{"compound": "Cs₂KHoF₆", "space_group": "R3", "method": "ML-r2SCAN shifted to the HSE06 gap", "V_d": 91}